Surrogate-model predictions

formula & space group & case & functional & result \\
\hline
monoclinic HfO2 & P21/c & Ta_Hf substitution next to an extra, interstitial Cu atom & ML-estimated HSE06 & binding energy (positive if they attract) (Ta_Hf(-1) + Cu_i(-1) → Ta_Hf–Cu_i(-2)) 0.28 eV \\
4H-SiC & P63mc & single O atom replacing Si in the first coordination shell of a single Cl interstitial & ML-estimated HSE06 & binding energy, neutral complex from neutral partners 3.42 eV \\
Al2O3 & - & O-site As with an adjacent O vacancy in charge state +1, corundum & ML-estimated HSE06 & migration energy 3.07 eV \\
Hf0.5Zr0.5O2 in hafnia's polar orthorhombic form, with Hf and Zr in alternate (001) planes & - & interstitial Cu next to interstitial H & ML-HSE06 & binding energy of the complex formed via Cu_i(+2) + H_i(+1) → Cu_i–H_i(+3) -0.24 eV \\